Within ML-DFT (r2SCAN), Lu2SrGeCO8 [P-1, triclinic] is found to have a mean longitudinal polar phonon of 55 meV. Within ML-r2SCAN+U, SrSb2F12 [C2, monoclinic] is found to have an electron mass (along c) of 0.8 m_e.